Machine-learning estimates, not calculations

HfSiO4 (I41/amd), oxygen vacancy next to a Ni_i interstitial | ML-HSE06 | binding energy associated with v_O(+2) + Ni_i(+1) → v_O–Ni_i(+3) -0.1 eV
α-quartz SiO2, K at a site normally held by Si adjacent to a single Al atom replacing Si | ML-predicted HSE06 | binding energy of the pair in charge state -4 -2.02 eV